Rough figures, taken from calculations and perturbed at random.

Note on the GaP/Si(001) heterojunction with Te replacing an interfacial Si atom (areal density 0.84 × 10¹⁴ cm⁻²): dopant segregation energy (interface minus Si bulk) with approximate DFT (r2SCAN) is about -0.08 eV.
Going by approximate DFT (r2SCAN), the bulk-to-interface segregation energy ΔE_seg (In0.25Ga0.75N bulk reference) for Al in place of Ga or In at the interface of In0.25Ga0.75N on GaN(0001) (2.85×10¹⁴ per cm²) should be about -0.02 eV.
For reference, the approximate hybrid DFT (HSE06) bulk-to-interface segregation energy ΔE_seg (In0.5Al0.5P bulk reference) for substitutional Sb on the P site at the In0.5Al0.5P/In0.5Ga0.5P(001) interface (areal density 1.55 × 10¹⁴ cm⁻²) is about -0.14 eV.
Note that the approximate DFT (r2SCAN) bulk-to-interface segregation energy ΔE_seg (In0.5Ga0.5As bulk reference) for the Sc-on-Ga or Sc-on-In substitutional defect at the interface of In0.5Ga0.5As on (001) InP (areal density 1.43 × 10¹⁴ cm⁻²) is about -0.19 eV.
Applied to Al in place of Ge or Si at the interface of Si0.5Ge0.5 on Si(001) (1.69×10¹⁴ per cm²) (remark: the alloy is an ordered stand-in), approximate hybrid DFT (HSE06) gives the bulk-to-interface segregation energy ΔE_seg (Si0.5Ge0.5 bulk reference) as about 0.05 eV.
This section concerns interstitial chlorine at the interface of Si0.75Ge0.25 grown on (001)-oriented silicon (areal density 0.84 × 10¹⁴ cm⁻²) (remark: the alloy is an ordered stand-in), whose dopant segregation energy (interface minus Si bulk) in approximate DFT (r2SCAN) is -0.07 eV.
Here the dopant segregation energy (interface minus Si bulk) for Se in place of Si at the interface of GaP on Si(001) (1.69×10¹⁴ per cm²) is given by approximate hybrid DFT (HSE06) as about -0.22 eV.
Our approximate DFT (r2SCAN) estimate of the bulk-to-interface segregation energy ΔE_seg (In0.5Ga0.5As bulk reference) for the Ge-on-Ga or Ge-on-In substitutional defect at the interface of In0.5Ga0.5As on (001) InP (areal density 0.72 × 10¹⁴ cm⁻²) is about 0.12 eV.
In the approximate DFT (r2SCAN) description of Te_Ge or Te_Si at the Si0.75Ge0.25/Si(001) interface (areal density 0.84 × 10¹⁴ cm⁻²) (remark: the alloy is an ordered stand-in), the bulk-to-interface segregation energy ΔE_seg (Si0.75Ge0.25 bulk reference) is 0.1 eV.
With the approximate DFT (r2SCAN) functional, the bulk-to-interface segregation energy ΔE_seg (In0.5Ga0.5P bulk reference) for H as an interstitial at the interface of In0.5Al0.5P on In0.5Ga0.5P(001) (1.55×10¹⁴ per cm²) works out to 0.0 eV.
If approximate DFT (r2SCAN) is used for Cu as an interstitial at the interface of In0.5Al0.5As on In0.5Ga0.5As(001) (0.72×10¹⁴ per cm²), the resulting bulk-to-interface segregation energy ΔE_seg (In0.5Al0.5As bulk reference) is -0.1 eV.
The table lists the approximate DFT (r2SCAN) bulk-to-interface segregation energy ΔE_seg (In0.5Al0.5P bulk reference) for substitutional Se on the P site at the In0.5Al0.5P/In0.5Ga0.5P(001) interface (areal density 1.55 × 10¹⁴ cm⁻²) as 0.08 eV.
With exchange and correlation described by approximate hybrid DFT (HSE06), the bulk-to-interface segregation energy ΔE_seg (Si0.75Ge0.25 bulk reference) for H in an interfacial interstitial site of the Si-on-Si0.75Ge0.25(001) heterostructure (areal density 1.66 × 10¹⁴ cm⁻²) (remark: the alloy is an ordered stand-in) is -0.09 eV.
In the approximate hybrid DFT (HSE06) description of Cu as an interstitial at the interface of Si0.5Ge0.5 on Ge(001) (1.55×10¹⁴ per cm²) (remark: another sort of site lies lower; the alloy is an ordered stand-in), the bulk-to-interface segregation energy ΔE_seg (Si0.5Ge0.5 bulk reference) is 0.06 eV.
The approximate DFT (r2SCAN) number for the dopant segregation energy (interface minus Si bulk) of Al_Ge or Al_Si at the Si0.5Ge0.5/Si(111) interface (areal density 1.95 × 10¹⁴ cm⁻²) (remark: the alloy is an ordered stand-in) is -0.32 eV.
If approximate hybrid DFT (HSE06) is used for Sn in place of Ge or Si at the interface of Ge on Si0.25Ge0.75(001) (1.59×10¹⁴ per cm²) (remark: the alloy is an ordered stand-in), the resulting bulk-to-interface segregation energy ΔE_seg (Si0.25Ge0.75 bulk reference) is 0.08 eV.
The approximate DFT (r2SCAN) data give the bulk-to-interface segregation energy ΔE_seg (InP bulk reference) for the Sc-on-Al or Sc-on-In substitutional defect at the interface of In0.5Al0.5As on (001) InP (areal density 0.72 × 10¹⁴ cm⁻²) as about 0.06 eV.
